Rough figures, taken from calculations and perturbed at random

According to approximate HSE06, the H_i-O_i pair in 4H-SiC has a charge-neutral pair binding energy of 0.84 eV.